- ErCrB4 (Pbam): ML-r²SCAN longitudinal sound speed 8.2 km/s